Surrogate-model predictions

compound, space group, case, method, result
3C-carborundum, -, nearest-neighbor Liᵢ–Sb_Si pair, ML-estimated DFT-HSE06, binding energy (positive if they attract) (between neutral defects) -0.39 eV
monoclinic hafnium(IV) oxide, #14, nearest-neighbor Li_Hf–C_O pair, ML-estimated DFT-HSE06, binding energy (positive if they attract) (C_O(+1) + Li_Hf(-3) → C_O–Li_Hf(-2)) 1.74 eV